Learned estimates of DFT results (not first-principles results).

Calculations on Al1 K1 Te4 (space group P4/nbm, No. 125) with ML-r²SCAN+rVV10 yield a lateral contraction ratio ν of 0.239.
Calculations on Al3 Au4 Fe12 Ge4 Si3 (space group Pmmm, No. 47) with ML-r2SCAN meta-GGA yield a lateral contraction ratio ν of 0.305.
With ML-r²SCAN+rVV10, we obtain for Ir1 La6 S5 (space group C2/m, No. 12) a lateral contraction ratio ν of 0.294.
With ML-r²SCAN+rVV10, we obtain for Ba4 Se6 Zr1 (space group R3̄c, No. 167) a lateral contraction ratio ν of 0.256.
Calculations on Ca2Rh3Al5 (space group P4/mnc) with ML-r²SCAN+rVV10 yield a lateral contraction ratio ν of 0.320.
Calculations on Zr2Zn4NiPdRh8 (space group P21/m) with ML-r2SCAN meta-GGA yield a lateral contraction ratio ν of 0.330.
Calculations on YPtCuAl2 (space group I4mm) with ML-r2SCAN meta-GGA yield a lateral contraction ratio ν of 0.365.
Calculations on In4 Sb1 (space group I4/m, No. 87) with ML-r2SCAN meta-GGA yield a lateral contraction ratio ν of 0.432.
With ML-r2SCAN meta-GGA, we obtain for B6 Pt20 Sc3 (space group Fm3̄m, No. 225) a lateral contraction ratio ν of 0.389.
With ML-r2SCAN meta-GGA, we obtain for Al1 Cr3 Se8 Zn2 (space group R3̄m, No. 166) a lateral contraction ratio ν of 0.282.
Calculations on F8 Mn1 Rb2 (space group Pnma, No. 62) with ML-r2SCAN meta-GGA yield a lateral contraction ratio ν of 0.313.
Calculations on Ag1 H4 In1 (space group P2₁/c, No. 14) with ML-r2SCAN meta-GGA yield a lateral contraction ratio ν of 0.295.
Calculations on Te2 Zn3 (space group P4/mmm, No. 123) with ML-r2SCAN meta-GGA yield a lateral contraction ratio ν of 0.340.
With ML-r2SCAN meta-GGA, we obtain for Pt6 Sb1 Zn1 (space group P4/mmm, No. 123) a lateral contraction ratio ν of 0.368.
Calculations on Br1 In2 O3 Sc6 Zr3 (space group Fm3̄m, No. 225) with ML-r2SCAN meta-GGA yield a lateral contraction ratio ν of 0.269.
Calculations on I6 Sc1 Xe1 (space group P2/m, No. 10) with ML-r²SCAN+U+rVV10 yield a lateral contraction ratio ν of 0.264.